At the ML-r2SCAN shifted to the HSE06 gap level, ScAgSeS (R-3m) shows a predicted onset above band gap of 0.413 eV.

At the ML-r2SCAN+rVV10 shifted to the HSE06 gap level, GaSI (Pmn21) shows a predicted onset above band gap of 0.172 eV.

According to ML-r2SCAN shifted to the HSE06 gap, Ir3Ag2Tl5F18 (F-43m) has a predicted onset above band gap of 0.045 eV.

According to ML-r2SCAN+rVV10 shifted to the HSE06 gap, TiHf3S8 (R-3m) has a predicted onset above band gap of 0.318 eV.